Formula; Space group; System; Method; Vacuum work function [eV]
Ti2ZrC2; R-3m; (0001) facet; ML-r2SCAN meta-GGA; 4.50
IrB2; C2/m; (201) facet; ML-r2SCAN meta-GGA; 5.13
Ba12Mg4Zn2Cu3Ir3; P4/mmm; (201) facet; ML-r2SCAN meta-GGA; 2.38
Mg3B4; P6_3/mmc; (10-10) facet; ML-DFT (PBEsol); 3.66
FeBrSb2; Pmna; (130) facet; ML-DFT (PBEsol); 4.64
BaZr2Rh4Al2; P4/nmm; (111) surface; ML-r2SCAN meta-GGA; 3.22
YRh3B; Pm-3m; (110) facet; ML-r2SCAN+rVV10; 4.12
MoNiPd; Pmmn; (001) surface; ML-r2SCAN+rVV10; 5.10